Within ML-r2SCAN+rVV10, BaHfTe3 in Pnma is found to have a Tr(κ_L)/3 of the isotopically pure material at room temperature (BTE, r2SCAN functional) of 1.1 W/m-K.
CdAu2O4 in Cm was studied in ML-r2SCANh, where its ε(0) equals 10.
V6HfSe10S4 in R3 was studied in ML-r2SCAN+rVV10, where its shear modulus G equals 24 GPa.
K6Cd4Si2Te3O20 in P4_122 was studied in ML-DFT (r2SCAN), where its optical dielectric constant equals 3.3.
Ca2AlZn5Mo2Pd3 in Pm was studied in ML-DFT (r2SCAN), where its B_0 equals 98 GPa.
The (110) surface plane of Sc2IrO5 in Pnnm was studied in ML-DFT (r2SCAN), where its ionization potential equals 5.0 eV.
Within ML-r2SCAN with HSE06 band edges, a thallium-on-cadmium antisite defect (Tl_Cd) in RbTlCd2Pt2Se6 in C2/c (remark: further charges may be stable) is found to have a (0/1-) level relative to the valence band maximum of 0.4 eV.
Within ML-r2SCAN+rVV10, BaAg2FeNb4 in I222 is found to have a Drude plasma energy ħΩ_p of 2.6 eV.
monolayer WSi2N4 on W(100) was studied in ML-r2SCAN+rVV10, where its ideal work of separation (unrelaxed) equals 1.1 J/m².
a-(La2O3)0.325(SiO2)0.45(ZrO2)0.225 was studied in ML-r2SCAN+rVV10 (remark: a learned potential made the glass), where its formation energy per atom equals -3.5 eV atom⁻¹.
A nitrogen vacancy (V_N) in BaMg3TiGe6N12 in P-1 was studied in ML-r2SCAN with HSE06 band edges (remark: further charges may be stable), where its (1+/0) level relative to the valence band maximum equals 2.7 eV.
Within ML-HSE06+SOC, the Al0.375Ga0.625As0.8125P0.1875–InGaP (In fraction 0.3125) heterointerface, coherently strained to (001)-oriented InP (remark: this method failed a lab check) is found to have a valence band discontinuity ΔE_v (positive if higher in Al0.375Ga0.625As0.8125P0.1875) of 0.1 eV.
Within ML-DFT (r2SCAN), Ba3Sr2Au in Immm is found to have a formation energy per atom of -0.3 eV atom⁻¹.
Within ML-DFT (r2SCAN), Hf3Co2Cu2Ca4 in P-4m2 is found to have a shear modulus G of 24 GPa.
Within ML-r2SCAN with hybrid band edges, the 4H-SiC/Mg2Nd2O5 interface (remark: a learned potential made the glass; this method failed a lab check; 4f levels left out) is found to have a ΔE_c (Mg2Nd2O5 minus 4H-SiC) of 0.0 eV.
Ir2Ag4Au3 in C2/m was studied in ML-DFT (r2SCAN), where its Drude plasma energy ħΩ_p equals 4.3 eV.
NbPdS3 in R-3 was studied in ML-HSE06 with spin-orbit coupling, where its estimated electronic band gap equals 0.0 eV.
Within ML-hybrid DFT (HSE06), hafnium-site niobium (Nb_Hf) in Ca2Al2Hf2O9 in Pbcn (remark: further charges may be stable) is found to have a (0/1-) level relative to the valence band maximum of 5.1 eV.
Within ML-DFT (r2SCAN), amorphous Fe45Sr31Sn24 oxide (remark: a learned potential made the glass) is found to have a static relative permittivity of 13.
The (013) surface plane of Rh2ZnIn2 in Immm was studied in ML-DFT (r2SCAN), where its work function φ equals 4.4 eV.
The (101) surface plane of La2MnO4 in P2_1/c was studied in ML-DFT (r2SCAN), where its ionization potential equals 3.5 eV.
Within ML-hybrid DFT (HSE06), the (100) surface of NdTeF in P4/nmm (from the bulk band edges) (remark: 4f levels left out) is found to have an ionization potential of 4.9 eV.
AcGa(PO4)2 in P-3 was studied in ML-hybrid DFT (HSE06), where its estimated electronic band gap equals 7.1 eV.
Within ML-r2SCAN+rVV10, the Chevrel-phase Mo3Te4 (10-11)/tetragonal Ta2B (001) interface (remark: this method failed a lab check) is found to have a work of separation of 2.4 J/m².